At the ML-r²SCAN+rVV10 level, tetragonal MgH2 (110) on tetragonal TlInSe2 (100), fit 2 (remark: this method failed a lab check) shows a work of separation per unit area of 0.4 J/m^2.
According to ML-r²SCAN+rVV10, orthorhombic AlGaN2 (100) [wurtzite (11-20)] on rhombohedral IrF3 (11-20) (remark: this method failed a lab check) has a work of separation per unit area of 3.0 J/m^2.
According to ML-r²SCAN+rVV10, cubic TaC (100) on cubic NbP (100), fit 2 (remark: this method failed a lab check) has a work of separation per unit area of 1.7 J/m^2.
At the ML-r²SCAN+rVV10 level, tetragonal Sr4As2O (001) on orthorhombic Ba5Sb4 (100) (remark: this method failed a lab check) shows a work of separation per unit area of 0.7 J/m^2.
According to ML-r²SCAN+rVV10, Fd-3m MgAl2O4(100) on R-3m Ba3As2O8(01-15) (remark: this method failed a lab check) has a work of separation per unit area of 2.1 J/m^2.
According to ML-r²SCAN+rVV10, L21 Co2FeAl (110) on hexagonal Ru (0001) (remark: this method failed a lab check) has a work of separation per unit area of 5.2 J/m^2.
At the ML-r²SCAN+rVV10 level, fcc Ag (111) on orthorhombic CuSbS2 (001) (remark: this method failed a lab check) shows a work of separation per unit area of 0.9 J/m^2.
According to ML-r²SCAN+rVV10, P63/mmc Na3As(0001) on Cmcm BaPd(010) (remark: this method failed a lab check) has a work of separation per unit area of 0.6 J/m^2.
At the ML-r²SCAN+rVV10 level, chalcopyrite MgGeAs2 (100) on zircon-type GdVO4 (110) (remark: this method failed a lab check) shows a work of separation per unit area of 0.8 J/m^2.
According to ML-r²SCAN+rVV10, trigonal BaMg2As2 (0001) on InSe (0001) (P63/mmc) (remark: this method failed a lab check) has a work of separation per unit area of 0.4 J/m^2.
At the ML-r²SCAN+rVV10 level, P63mc AlN(11-20) on Pm-3m NbIr3(111) (remark: this method failed a lab check) shows a work of separation per unit area of 3.3 J/m^2.
According to ML-r²SCAN+rVV10, tetragonal CoPt (001) on TiSi2 (001) (Fddd), fit 2 (remark: this method failed a lab check) has a work of separation per unit area of 4.8 J/m^2.
At the ML-r²SCAN+rVV10 level, tetragonal MoSi2 (001) on tetragonal SrNb4O6 (001) (remark: this method failed a lab check) shows a work of separation per unit area of 1.5 J/m^2.
According to ML-r²SCAN+rVV10, P212121 BaSiO3(001) on Pnma LaLuO3(111) (remark: this method failed a lab check) has a work of separation per unit area of 1.2 J/m^2.
According to ML-r²SCAN+rVV10, I41/amd Mo2N(001) on P63/mmc Lu(0001) (remark: this method failed a lab check) has a work of separation per unit area of 3.7 J/m^2.
At the ML-r²SCAN+rVV10 level, trigonal ZrTe2 (0001) on rhombohedral YOF (0001) (remark: this method failed a lab check) shows a work of separation per unit area of 0.3 J/m^2.